Values estimated by a neural network:

Formula  Symmetry  Functional  Remark  Result
junction between Hg₀.₀₆₂₅Zn₀.₀₆₂₅Mg₀.₈₇₅Te and Cd₀.₅Hg₀.₅Te, coherently strained to (001)-oriented CdTe  -  ML-HSE06 + SOC  this method failed a lab check  electron barrier from the first layer into the second -1.34 eV
BaGeO₂  Pmc2₁  ML-r2SCAN+rVV10  without LO-TO splitting  highest zone-center phonon 677 cm⁻¹
PbRu₁₁S₄₈  C2  ML-r2SCAN+rVV10  -  shear modulus 22.9 GPa
ZrRhZn₂  Pmmn  ML-DFT-r2SCAN  -  predicted band gap 0.00 eV
Rh₄C₄PH₁₂F₁₃  R3m  ML-DFT-r2SCAN  -  shear modulus 13.7 GPa
ordered CuGa₀.₅Al₀.₅TeS  C2  ML-DFT-HSE06  -  formation energy -0.61 eV per atom
Pt(111)/Li₂O(111) stack  -  ML-r2SCAN+rVV10  this method failed a lab check  work of separation 0.84 J/m²
Tl2Ca(SO4)2·H2O  P21/m  ML-DFT-r2SCAN  without LO-TO splitting  highest zone-center phonon 3626 cm⁻¹